Estimates, from a fitted model

For each compound: ML-estimated E_g [electronvolts]; ML-estimated total thermal conductivity [W/(m K)]; ML-estimated Debye temperature [K]; ML-estimated volume modulus [GPa]
RbYSe2, 3.23 2.42 240 39.3
Bi4FeO8Tl, 2.04 1.05 230 61
Cd0.9Ni0.1O, 2.29 4.20 330 141
Al2Mn2O12P2W, 3.41 2.65 450 87
PrFeS2O, 1.15 2.00 300 82
K6Na2Tm2Ge3O10, 3.85 1.19 310 48.0
Y8Se4.66Te10.34, 0.55 10.3 220 58
K2ZnSn3Se8, 1.99 0.72 160 19.6
I4_1/a AgB3S10Ta2, 1.77 1.76 240 35.2
EuScAgO3, 2.49 2.49 340 118
Ca4Ga3Gd2Li5Se14, 2.54 0.99 250 46.6
Cu3N3Sm, 1.08 6.5 340 128
Cs2ZnSn2.97Ge0.03S8, 2.77 0.74 190 21.5
PbISe, 1.59 0.54 120 23.5
Mg1.6In0.4Si, 0.59 4.13 450 55
Ag2EuSe4Sn, 1.53 0.53 160 38.5
R-3m Al2Se0.24S2.76, 3.62 2.47 450 83
LiGd0.48In0.52Te2, 1.34 1.04 180 32.2
Pt2S6Sn, 1.30 16.9 240 52
Al0.1Ga0.9N, 3.55 32.0 640 200
Pca21 Tl4V2Te11, 0.46 0.451 120 20.5
Cd3Hg2O4Se, 1.51 1.58 190 79
NbP2NCl12, 2.75 1.01 160 8.2
La0.26Bi1.74Se3, 0.43 0.65 180 45.8
Cs0.1Rb0.9Pb2Br5, 3.49 0.336 120 14.3
BCs2IO3Pb, 3.85 0.86 140 19.9
Si0.14P0.86, 1.08 8.4 370 33.9
Cl6NaRb2Sm, 6.26 0.83 190 19.4
P2_1/c Sb0.9Sn0.5N0.5O1.1, 1.85 2.90 270 46.4
Mn0.85In0.15O2, 1.37 7.0 560 173
Mg5B3O9Cl0.8F0.2, 6.26 3.92 660 115
MgCdS2, 3.52 5.8 270 60